Surrogate-model predictions

o-hafnium oxide (Pca21), lanthanum–beryllium defect pair (La(Hf)–Be(Hf)) | ML-predicted HSE06 (remark: shallow levels aren't counted) | (1+/0) thermodynamic transition level above the valence band edge 0.75 eV